Machine-learning estimates, not calculations

surrogate r2SCAN+rVV10 gives Fe(110) on HfO2(001) (tetragonal zirconia structure) (remark: this method failed a lab check: a work of adhesion's change between two substrates) an interface separation energy of 1.76 J/m².
surrogate r2SCAN+rVV10 predicts that orthorhombic Ru2Si(001) on top of cubic ThTe(110) has a work of separation per unit area of 3.54 J/m².